Predictions of a model fitted to DFT for known or invented materials (not calculations)

With ML-r²SCAN, we obtain for Ga$_3$Ir$_4$In$_4$ in I$\bar{4}$3m an interband ε2 (1 eV) of 21.4.

With ML-r²SCAN, we obtain for Mg4Ir2SnSc in P-6m2 a universal anisotropy index of 0.49.

With ML-r²SCAN, we obtain for Sc$_6$RhSn$_2$ in P$\bar{6}$2m a permittivity at 633 nm (ε1) of 1.6.

Calculations on Ca$_2$Zr$_3$HgRu$_3$Pt$_4$ in P1 with ML-r²SCAN yield an interband ε2 (0.75 eV) of 45.2.

Calculations on Zr3Co2Ru in Cmmm with ML-r²SCAN yield a Debye temperature of 388 K.

With ML-r2SCAN+rVV10, we obtain for C$_{24}$H$_{34}$Se$_2$O$_2$Si$_2$ in P$\bar{1}$ a mean sound speed of 1.97 km/s.

With ML-r²SCAN, we obtain for Er$_6$Ni$_2$Ga in Immm a states at Fermi level with spin-orbit coupling of 0.78 per eV per atom.

With ML-r²SCAN, we obtain for Pd4Mn3Fe in P4/mmm a hydrostatic bulk modulus of 151 GPa.

Calculations on TlNbS$_2$ in P6$_3$/mmc with ML-r²SCAN yield an elastic constant (C44) of 15.5 GPa.

With ML-r2SCAN+rVV10, we obtain for BaSiO$_3$(001) [P2$_1$2$_1$2$_1$] on top of Si$_3$N$_4$(11$\bar{2}$0) [P6$_3$/m] a shortest distance across of 1.65 Å.

With ML-r²SCAN, we obtain for SrHfWO$_6$ in P1 an electron polaron mass of 12.4 m_e.

With ML-r²SCAN, we obtain for Co$_2$V$_3$Ni in R$\bar{3}$m a rms Fermi velocity of 2.02 ×10⁵ m/s.